Machine-learning estimates for materials that may not exist (not calculations)

We ran ML-r2SCAN+rVV10 on non-crystalline Ta0.78Zr0.19Hf0.03O2.39 (remark: a learned potential made the glass) and found that its ρ is 7.31 g/cc.

We ran ML-r2SCAN on a (100) slab of orthorhombic lanthanum titanium oxide La2TiO5 (Pnma) (from the bulk band edges) and found that its ionization potential (IP) is 5.78 eV.